The (100) surface of InSb (F-43m) was studied in ML-DFT-LDA, where its E_vac − E_VBM equals 4.7 eV.